compound	space group	functional	minimum principal-axis bare plasma energy ħω_p,min [eV]
MgZr₄Pt	P4/mmm	ML-r²SCAN	2.69
Pd6PtFe	P4/mmm	ML-r²SCAN	5.24
La₁₁Ga₃₇Ag₆Au₂	Cmm2	ML-r²SCAN	1.76
Ni₂RuSTi	P4/mmm	ML-r²SCAN	2.76
Ir₂ThPt	P4/mmm	ML-r²SCAN	5.00
Sc₈Ba₄O	R3̄m	ML-r²SCAN	1.10
CaNiZnGe₂	I4̄m2	ML-r²SCAN	4.66
Sc4RhFe2Ag	R-3m	ML-r²SCAN	3.54